Within ML-DFT-r2SCAN, Cs2NaInF6 (space group Fm-3m) (at 300 K) is found to have an isotopically pure lattice thermal conductivity of 1.48 W/(m K).

Within ML-DFT-HSE06, Ca2CuF6 (space group P4_2/mnm, No. 136) is found to have an estimated band gap of 4.68 eV.

Within ML-r2SCAN, quasi-harmonic to first order, V2W3MoO17 (space group P-1) is found to have a mean linear thermal expansion at 300 K by r2SCAN of 10.9 10⁻⁶/K.

Within ML-DFT-r2SCAN, ReW4Mo (space group P-3m1, No. 164) is found to have a formation energy of 0.00 eV/atom.

Within ML-DFT-r2SCAN, the (101) surface of Y3AuO (space group Pnma) is found to have an adsorption energy of F by r2SCAN of -3.53 eV.

The (001) surface of Hf3Fe6Ge5Si (space group Imm2) was studied in ML-DFT-r2SCAN, where its surface energy equals 1.67 J/m2.

Within ML-r2SCAN+rVV10, CaLa3Te4 (space group Pm-3m, No. 221) is found to have a shear modulus of 27.5 GPa.

Within ML-DFT-r2SCAN, a single nickel impurity atom in Zn (zinc) (space group Fm-3m, No. 225) is found to have a heat of solution from its element of -0.30 eV.

Within ML-r2SCAN with HSE06 band edges, N on O's site in Sr7Zr(BO3)6 (space group R-3) (remark: further charges may be stable) is found to have a transition level above valence band (0/-1) of 2.24 eV.

MgCoGe2O6 (space group C2/c) was studied in ML-r2SCAN+U, where its formation energy equals -2.05 eV/atom.

Within ML-r2SCAN+rVV10 with HSE06 band edges, cubic ZnTe(110) on a cubic ZnSe(100) substrate is found to have a valence offset (film less substrate) of 0.65 eV.

GeAs2S5 (space group P2/c) was studied in ML-HSE06+D3, where its estimated band gap equals 2.55 eV.

Within ML-DFT-r2SCAN, the (0001) surface of V8Ga4CN3 (space group P-3m1, No. 164) is found to have a surface energy of 2.29 J/m2.

Within ML-r2SCAN+rVV10, the (10-12) surface of InGaSiTeSe (space group P3m1, No. 156) is found to have a surface energy of 0.63 J/m2.

Within ML-r2SCAN with HSE06 band edges, an interstitial Cd atom (Cd_i) in Nb3Sb2Te5 (space group I-43m, No. 217) (in the growth environment that most promotes this defect) (remark: further charges may be stable) is found to have a formation energy with Fermi level in mid gap of 2.89 eV.

Within ML-r2SCAN+rVV10 with HSE06 band edges, the Os(0001)/monolayer PtTe2 contact (remark: this method failed a lab check) is found to have an electron barrier of 1.02 eV.